Machine-learning estimates, not calculations

With ML-predicted HSE06, we obtain for the first-neighbour pair formed by the Sc_Si substitutional defect and a single B atom replacing Si in zinc-blende SiGe [F-43m] (an ordered alloy) a binding energy for E_F pinned at the conduction band's bottom of -0.18 eV.